At the ML-DFT (r2SCAN) level, K2Ag2NpS4 [C2/m] shows an electronic permittivity by r2SCAN of 5.66. According to ML-hybrid DFT (HSE06), PbBiCrTiO6 [R3] has an electronic permittivity of 6.18.